Estimated by a model fitted to DFT

Q: What does ML-estimated r2SCAN+rVV10 give for V(110) on ZrSi(210) (FeB structure) (remark: this method has passed no lab check, and failed one on pairs that react)?
A: The W_sep is 3.8 J m-2.

Q: What does ML-estimated r2SCAN+rVV10 give for cubic MgAu(111)/CdI2-type PdTe₂(0001)?
A: The W_sep is 1.28 J m-2.

Task: estimate the ML-estimated r2SCAN+rVV10 result for orthorhombic AgCuS(010)/cubic LiBr(110).
Answer: W_sep 0.41 J m-2

Q: What does ML-estimated r2SCAN+rVV10 give for tetragonal CdSnP₂(110)/orthorhombic LaLuO₃(001)?
A: The W_sep is 1.32 J m-2.

Q: What does ML-estimated r2SCAN+rVV10 give for MoSi-terminated Mo₃Si(001) covered by Os(0001) (remark: this method has passed no lab check, and failed one on pairs that react)?
A: The W_sep is 4.93 J m-2.

Task: estimate the ML-estimated r2SCAN+rVV10 result for Fm-3m TaC(100) on I41md NbAs(103).
Answer: W_sep 1.34 J m-2

Task: estimate the ML-estimated r2SCAN+rVV10 result for Pm-3m LaMg(100) on P63/mmc Lu(0001).
Answer: W_sep 1.85 J m-2

Q: What does ML-estimated r2SCAN+rVV10 give for Fd-3m SrPd2(110) on P31c Si3N4(10-10) (remark: this method failed a lab check: work of separation)?
A: The W_sep is 2.94 J m-2.

Q: What does ML-estimated r2SCAN+rVV10 give for orthorhombic Y₄C₅(110)/cubic Y₂Ti₂O₇(100) (remark: this method failed a lab check: work of separation)?
A: The W_sep is 1.86 J m-2.

Q: What does ML-estimated r2SCAN+rVV10 give for cubic pyrochlore Ca₂Ta₂O₇(100)/cubic CaO(100)?
A: The W_sep is 0.7 J m-2.

Q: What does ML-estimated r2SCAN+rVV10 give for orthorhombic PtGe(001)/monoclinic Al₂Ge₂O₇(111̄) (remark: this method failed a lab check: work of separation)?
A: The W_sep is 0.65 J m-2.

Q: What does ML-estimated r2SCAN+rVV10 give for CaCu5-type ThIr₅(0001)/trigonal Ti₆O(0001)?
A: The W_sep is 7.24 J m-2.

Q: What does ML-estimated r2SCAN+rVV10 give for P4/mmm PdHg(101) on Pm-3m Ti3AlC(110)?
A: The W_sep is 3.41 J m-2.

Task: estimate the ML-estimated r2SCAN+rVV10 result for CsCl-type ErMg(100)/rhombohedral GeSb₂Te₄(0001) (remark: this method failed a lab check: work of separation).
Answer: W_sep 2.49 J m-2

Q: What does ML-estimated r2SCAN+rVV10 give for W₂B(101) covered by Nb(110) (remark: this method has passed no lab check, and failed one on pairs that react)?
A: The W_sep is 5.41 J m-2.

Task: estimate the ML-estimated r2SCAN+rVV10 result for fcc Cu(100)/orthorhombic AlInN₂(100) [wurtzite (11-20)] (remark: this method failed a lab check: work of separation).
Answer: W_sep 2.03 J m-2